Approximate values: calculated results with some random noise added.

If you need the energy at the top of the highest solute-atom jump for vacancy-mediated Y diffusion on the Ga sublattice in gallium(III) nitride (P63mc, wurtzite, charge state -3), approximate HSE06 hybrid DFT gives 0.2 eV.
When vacancy-mediated Al diffusion on the La sublattice in lanthana (P-3m1, hexagonal, charge state -3) (remark: The lowest form's or the saddle's largest moves, in the smaller cell and then in HSE06, add up to over 0.8 Å, so HSE06's value is less sure) is treated with approximate HSE06 hybrid DFT, the energy at the top of the highest solute-atom jump is 1.23 eV.
For the energy at the top of the highest solute-atom jump of vacancy-mediated S diffusion on the P sublattice in indium(III) phosphide (F-43m, zinc-blende, charge state 0), approximate HSE06 hybrid DFT yields 2.0 eV.
Next is vacancy-mediated Sn diffusion on the Zr sublattice in zirconium mononitride (Fm-3m, rock-salt), where approximate r2SCAN meta-GGA puts the energy at the top of the highest solute-atom jump at about 1.19 eV.
We consider vacancy-mediated Y diffusion on the La sublattice in lanthana (P-3m1, hexagonal, charge state -3), for which the approximate r2SCAN meta-GGA energy at the top of the highest solute-atom jump is 1.88 eV.
Method: approximate r2SCAN meta-GGA; property: energy at the top of the highest solute-atom jump; structure: vacancy-mediated Ca diffusion on the Al sublattice in aluminum oxide (R-3c, corundum, charge state -4) (remark: 2 of the search's elastic bands or relaxations gave no result, which could hide a lower path; The guest and the vacancy have formal charges of one sign, so they may repel, and be kept together only by the definition); value: about 2.09 eV.
